Neural-network predictions for materials that may not exist (not calculations).

Hg6Bi4Mo10O35 (P-1), temperature: 300; ML-r²SCAN+rVV10; isotope-pure κph at T = 300 K, averaged over directions (BTE, r2SCAN) 1.4 W m-1 K-1
face-centered cubic Rh, dilute Al solute; ML-r²SCAN; solution energy relative to the elemental solute -2.0 eV